| Compound | Space group | Method | Result |
|---|---|---|---|
| Gd4Ti3O12 | Cc | ML-DFT-r2SCAN | largest squared electromechanical coupling factor for thickness-shear vibration 16 % |
| potassium trifluorozincate | Pm-3m, cubic | ML-DFT-r2SCAN | C12 54 GPa |
| Fe4Co8Ge3Si | R-3m, rhombohedral | ML-DFT-r2SCAN | ħω_p,min 5.4 eV |
| MgBeSe | Pca21, orthorhombic | ML-r2SCAN shifted to the HSE06 gap | direct absorption edge (α = 1 μm⁻¹) 2.3 eV |